Values estimated by a neural network for possibly hypothetical materials (not first-principles results)

Mn3Ir [I4/mmm], (001) surface by ML-r²SCAN → surface energy 2.1 J/m2